Machine-learning estimates, not calculations

When a La atom occupying a Ge site next to Sr in place of one Ge atom in rutile GeO2 (space group P42/mnm) is calculated with ML-estimated HSE06, the charge-conserving binding energy for La_Ge(0) + Sr_Ge(+1) → La_Ge–Sr_Ge(+1) is 1.43 eV.
When substitutional Sc on the Be site as a nearest neighbour of an interstitial Na atom in wurtzite BeO is calculated with surrogate HSE06, the binding energy of the complex formed via Sc_Be(+1) + Na_i(+1) → Sc_Be–Na_i(+2) is -0.69 eV.